ML estimates for known or invented materials.

C16H10F4I2N6O2 (space group #2) / ML-DFT (r2SCAN) / CBM effective mass: 5.8 m₀
Ca2Al2O5 (space group Ima2) / ML-r²SCAN+rVV10 / CBM effective mass: 0.51 m₀
RbAgHfSe3 (space group #71) / ML-r²SCAN+rVV10 / CBM effective mass: 0.70 m₀
CsRbTeI2Cl4 (space group #4) / ML-r²SCAN+rVV10 / CBM effective mass: 1.08 m₀
K2W(PO4)2 (space group P-3) / ML-r²SCAN+U / CBM effective mass: 8.6 m₀
CaBO2(OH) (space group #14) / ML-DFT (r2SCAN) / CBM effective mass: 0.57 m₀
Cu4V2O9 (space group #165) / ML-DFT (r2SCAN) / CBM effective mass: 3.6 m₀
MgV3(PO4)4 (space group #6) / ML-r²SCAN+U / CBM effective mass: 5.7 m₀
BaCo3(CO3)4 (space group #146) / ML-r²SCAN+U / CBM effective mass: 25.0 m₀
Cs2MgSn2S6 (space group #43) / ML-r²SCAN+rVV10 / CBM effective mass: 0.52 m₀
VW3(PO4)6 (space group #1) / ML-r²SCAN+U / CBM effective mass: 6.2 m₀
Sc2GaF9 (space group #164) / ML-DFT (r2SCAN) / CBM effective mass: 6.7 m₀
AgInVS4 (space group #82) / ML-DFT (r2SCAN) / CBM effective mass: 2.74 m₀
IrSi3P3 (space group P21) / ML-DFT (r2SCAN) / CBM effective mass: 0.56 m₀
KP(NH2)4 (space group #15) / ML-DFT (r2SCAN) / CBM effective mass: 0.52 m₀
ZnCoO3 (space group C2/c) / ML-r²SCAN+U / CBM effective mass: 6.1 m₀
Rb2Ba3TlBi3F18 (space group #15) / ML-DFT (r2SCAN) / CBM effective mass: 2.19 m₀
SnH4 (space group #15) / ML-r²SCAN+rVV10 / CBM effective mass: 0.69 m₀
BeZnCdHgTe4 (space group Pnc2) / ML-r²SCAN+rVV10 / CBM effective mass: 0.135 m₀
Li4Hg3Sn2Te9 (space group #1) / ML-r²SCAN+rVV10 / CBM effective mass: 0.33 m₀
LuPaN2S (space group #15) / ML-DFT (r2SCAN) / CBM effective mass: 2.00 m₀
SrBeHg3Te4S3 (space group I-42m) / ML-DFT (r2SCAN) / CBM effective mass: 0.228 m₀
Bi4Ti3O12 (space group #139) / ML-DFT (r2SCAN) / CBM effective mass: 0.77 m₀
RaGa2O4 (space group #9) / ML-DFT (r2SCAN) / CBM effective mass: 0.36 m₀
PbOF4 (space group #176) / ML-r²SCAN+rVV10 / CBM effective mass: 3.9 m₀
RbUO3I (space group #11) / ML-DFT (r2SCAN) / CBM effective mass: 23.7 m₀
Lu3Cu3Bi4 (space group #217) / ML-DFT (r2SCAN) / CBM effective mass: 0.270 m₀
C6H5PO7SnS (space group #2) / ML-r²SCAN+rVV10 / CBM effective mass: 5.5 m₀
Tl2ReSiBr3Cl5 (space group Amm2) / ML-r²SCAN+rVV10 / CBM effective mass: 4.0 m₀
Ba3Ca3As4P2 (space group P-62m) / ML-r²SCAN+rVV10 / CBM effective mass: 0.274 m₀
Gd2BiAuO6 (space group #2) / ML-r²SCAN+U / CBM effective mass: 1.43 m₀
Tl2CaSnCl6 (space group #146) / ML-r²SCAN+rVV10 / CBM effective mass: 1.09 m₀